Read every value below as a machine-learned estimate of what the stated method would give, not as a calculation or measurement. Some random noise has been added.

The ML-estimated r2SCAN number for the interface segregation energy (referenced to the dopant inside the semiconductor, negative if the best interface site attracts it) of the Hf interstitial in the interfacial region of amorphous Ta0.7La0.3O2.2/Si(001) (remark: an idealized interface; a learned potential made the glass) is about -3.81 eV.
Modelling one Si atom in place of a host S atom next to Bi substituting for W in bulk 2H-WS2 with ML-estimated HSE06, one finds that the pair binding energy (energy of the isolated neutral defects minus that of the neutral pair) is about 0.87 eV.
ML-estimated HSE06 | a complex of Ti at a site normally held by W and Mo on the W sublattice at nearest-neighbour separation in monolayer WS2 | association energy (energy released on pairing, with all species neutral) | about 1.07 eV
For interstitial Ti in the first coordination shell of interstitial Ti in polar orthorhombic HfO2 (remark: all defects neutral), the binding energy expected from ML-estimated HSE06 is about 0.1 eV.
As for W on a host lattice site next to a single Bi atom replacing Ge in germanium, the neutral-pair binding energy with ML-estimated HSE06 comes out at about 0.76 eV.
Applied to the nearest-neighbour pair of the H interstitial and one Ni atom in an interstitial position in bulk hexagonal BN, ML-estimated HSE06 gives the binding energy (energy released when two neutral defects form a neutral pair) as about 2.55 eV.
Going by ML-estimated r2SCAN, the segregation energy (minimum dopant energy over interface sites minus its energy within the semiconductor) for the H_i defect placed at the ScPd3 (relaxed from COD 1523568)-on-Si(111) interface (remark: an idealized interface) should be -0.72 eV.
For a system consisting of a layer of Cr(110) on a substrate of rock salt-type VN(110) with O at an areal density of 11.3 nm^-2 sandwiched between them (remark: this method has passed no lab check, and failed one on pairs that react), the ML-estimated r2SCAN+rVV10 work of separation (relaxed separated slabs minus the joined interface, per unit area, with the impurity on its preferred side) is about 1.4 J/m2.
Note on a single Mn interstitial at the Si(110) face beneath a layer of Rh2Sb (relaxed from COD 7222905) (remark: an idealized interface): dopant segregation energy with ML-estimated r2SCAN is about -2.3 eV.
For the total vacancy-dopant binding energy for a monovacancy with two S and two As substituted in its first shell in Si (remark: all defects neutral), the ML-estimated HSE06 value is 9.2 eV.
The predicted pair binding energy for a complex of a substitutional Cu atom and a single F atom replacing Ge at nearest-neighbour separation in germanium (remark: all defects neutral), using ML-estimated HSE06, is 1.7 eV.
This section concerns an interstitial vanadium atom in the interfacial region of Mo2N/Ge(001) (remark: an idealized interface), whose minimum segregation energy (interface minus semiconductor interior, at the most favourable site) in ML-estimated r2SCAN is about -2.5 eV.
The value we adopt for the ML-estimated HSE06 binding energy (cost of moving the two defects far apart, all species neutral) of Sc at a site normally held by Si next to Ru occupying one Si site in SiGe, ordered as zinc blende (the real alloy is random) is 0.42 eV.
The table lists the ML-estimated HSE06 pair binding energy (neutral charge states, negative if unbound) for a complex of a single P atom replacing C and the Cu interstitial at nearest-neighbour separation in 4H-SiC as 0.74 eV.
For the pair stabilization energy (energy saved by combining two neutral defects into a neutral complex) of a complex of an interstitial H atom and Ru substituting for Ge at nearest-neighbour separation in germanium, ML-estimated HSE06 yields about 1.9 eV.
The ML-estimated HSE06 data give the neutral complex binding energy for germanium containing a single La atom replacing Ge and substitutional Na as nearest neighbours as about 2.9 eV.
